1. KAsP2O7 (C2/c): an ML model of an optimally tuned hybrid with spin-orbit coupling estimated band gap 8.23 eV
2. Bi6MgO7(PO4)2 (C2): ML-HSE06 estimated band gap 4.09 eV
3. ErNbN2 (P-62m): ML-HSE06 (remark: 4f levels left out) estimated band gap 0.24 eV
4. MnMoO3(SO3)·H2O (P-1): ML-HSE06 estimated band gap 2.84 eV
5. LiAl8Cu3As4S8 (Cmc2_1): ML-GW (G0W0 from r²SCAN) estimated band gap 2.44 eV
6. Sr3AlP3 (Cmce): ML-HSE06 estimated band gap 1.77 eV
7. Y3NiAl2 (Pnma): ML-HSE06 estimated band gap 0.00 eV
8. Na2BaPbBr6 (R3): ML-HSEsol estimated band gap 4.67 eV
9. NaDy(MoO4)2 (P21/m): ML-HSE06 (remark: 4f levels left out) estimated band gap 4.78 eV
10. C6Ga6N6O3 (P2_1/m): ML-HSE06 estimated band gap 2.91 eV
11. Al2ZnAg2HgS6 (P-1): ML-G0W0 with spin-orbit coupling estimated band gap 2.70 eV
12. pinchite (Hg5O4Cl2): ML-HSE06 estimated band gap 1.22 eV
13. K2RbNaU2Se6 (P2/m): ML-HSE06 estimated band gap 2.02 eV
14. Ag12PbMg5Ge6Se24 (C2): ML-HSEsol estimated band gap 1.22 eV
15. La3RuS4O14 (Pmmn): ML-HSE06 estimated band gap 2.47 eV
16. Ac8H19N2ClO6 (C2/m): ML-HSE06 estimated band gap 3.70 eV